These calculated values have been blurred a little, so none is exact

According to approximate HSE, C on Si's site next to Mg on Si's site in α-quartz SiO2 [P3221] (remark: C_Si–Mg_Si(+2) can rearrange into a lower defect; the host may rearrange around C_Si–Mg_Si(+2); the host may rearrange around C_Si–Mg_Si(+1); C_Si–Mg_Si can rearrange into a lower defect) has a (2+/+) double donor level below the conduction band of 7.44 eV.